Machine-learning estimates for real and hypothetical materials:

| Crystal | Symmetry | Case | Theory | Remark | Result |
|---|---|---|---|---|---|
| MgCu5Ge2 | P4/mmm | (110) surface | ML-r²SCAN | - | vacuum work function 4.30 eV |
| monoclinic Y4Si3S12 | P21/c | Zr-for-Y substitution (Zr(Y)) | ML-HSE06 | further charges may be stable | (+/0) charge transition level above the VBM 2.21 eV |
| R-3 CaMgC2O6(21-34)/P-421m BaS3(101) heterostructure | - | - | ML-r²SCAN+rVV10 with HSE06 band edges | - | valence band offset ΔEv (positive if lower in BaS3) -2.94 eV |
| amorphous Al72Lu28 oxynitride with 23% N | - | - | ML-r²SCAN+rVV10 | a learned potential made the glass | Young's modulus 148 GPa |
| amorphous Si56Al36Mg8 oxide | - | - | ML-HSE06 | a learned potential made the glass | predicted electronic band gap taking tail states into account 5.69 eV |
| rhombohedral Na3V(SO4)3 | R3c | - | ML-r²SCAN and HSE06 | - | static εr 7.1 |
| triclinic gallium titanium vanadium selenide (GaTiV3Se8) | P-1 | - | ML-r²SCAN+rVV10 | without LO-TO splitting | top zone-centre optical mode 319 cm⁻¹ |
| monoclinic Mg2AlGe2P5 | P21 | - | ML-r²SCAN | - | G 37.5 GPa |
| monoclinic scandium niobium telluride (ScNbTe5) | P21/m | - | ML-r²SCAN+rVV10 | - | predicted energy gap 0.00 eV |
| amorphous silicon-tellurium-selenium (37 at.% Si, 36 at.% Te and 27 at.% Se) | - | - | ML-r²SCAN+rVV10 | a learned potential made the glass | formation energy -0.13 eV atom⁻¹ |
| amorphous gallium-germanium-arsenic-sulfur (11 at.% Ga, 14 at.% Ge, 37 at.% As and 38 at.% S) | - | - | an ML model of a learned potential | - | dens. 3.79 g/cm³ |
| AlCo5Ga2 | R-3m | - | ML-r²SCAN | - | compression modulus 185 GPa |
| MgIn2F4 | C2/c | F vacancy | ML-HSE06 | further charges may be stable | (+/0) charge transition level above the VBM 1.35 eV |
| triclinic CsAsH2Cl8 | P-1 | Te-for-As substitution (Te(As)) | ML-r²SCAN+rVV10 with HSE06 band edges | further charges may be stable | (+/0) charge transition level above the VBM 1.62 eV |
| monoclinic BiAsP2 | Cm | - | ML-r²SCAN+rVV10 | without LO-TO splitting | top zone-centre optical mode 399 cm⁻¹ |
| TaW7 | Im-3m | (110) surface | ML-RPBE | - | H adsorption energy (RPBE) -0.69 eV |
| Fm-3m Au(100)/P4/nmm Bi2OS2(001) junction | - | - | ML-r²SCAN+rVV10 | this method failed a lab check | interfacial work of separation 0.96 J/m² |
| a-Nb0.9Mg0.1O1.43N0.61/4H-SiC heterojunction | - | - | ML-r²SCAN with hybrid band edges | a learned potential made the glass; this method failed a lab check | CBO (Nb0.9Mg0.1O1.43N0.61 relative to 4H-SiC) -0.74 eV |
| orthorhombic rubidium barium bromide (Rb4BaBr6) | Cmcm | - | ML-r²SCAN+rVV10 | - | effective mass (holes) 5.7 m_e |
| monoclinic Rb3TeF7 | Cm | - | ML-r²SCAN | - | G 9.1 GPa |
| orthorhombic gadolinium iodide (GdI3) | Pnma | (010) facet | ML-r²SCAN+rVV10 | - | IP 6.63 eV |
| orthorhombic rubidium copper germanide (RbCu5Ge3) | Pnma | - | ML-r²SCAN+rVV10 | - | formation energy from the elements -0.02 eV atom⁻¹ |
| cubic Cd4SeS3 | P-43m | - | ML-r²SCAN+rVV10 | - | compression modulus 60 GPa |
| amorphous Al60Si27La13 oxynitride with 12% N | - | - | an ML model of a learned potential | - | dens. 3.39 g/cm³ |